Learned estimates of DFT results for real and hypothetical materials (not first-principles results)

When CuBa2SeO6 (I4/mmm) is calculated with ML-r²SCAN, the vibrational free energy (1000 K) is -264 meV/atom. When RhNi2Hf (I4/mmm) is calculated with ML-r²SCAN, the interband ε2 (2 eV) is 28. We ran ML-r²SCAN on SnAlTi6 (Pm-3) and found that its mean sound speed is 3.8 km/s. We ran ML-r²SCAN on AgGaTeSe (Cc) and found that its largest shear thickness coupling k2 is 1 %. When NH5VInAs2O9 (P2_1/c) is calculated with ML-r²SCAN+U shifted to the HSE06 gap, the onset of direct absorption at 10 per μm is 5.8 eV. When Y3Sr4Ba (Cmcm) is calculated with ML-r²SCAN, the elastic constant (C12) is 11 GPa. We ran ML-r²SCAN on Ga6Cr2Hf3 (Pmmn) and found that its interband ε2 (0.75 eV) is 41. We ran ML-HSE on Sr2AlGaAs2O2 (P63mc) and found that its birefringence is 0.53. We ran ML-r²SCAN on Sn2GaIn6Nb14Ge (I-43m) and found that its interband ε2 (2 eV) is 23. We ran ML-r²SCAN on TmHfN2 (P63/mmc) and found that its absorption of a small sphere in water (700 to 1350 nm) is 12 μm²/μm³. We ran ML-r²SCAN+rVV10 on Bi4Sn3Hf8S (C2/m) and found that its least unscreened plasma energy over polarisations is 2.3 eV. When CaYScAs4Pd3 (Pm) is calculated with ML-r²SCAN, the mean sound speed is 2.6 km/s.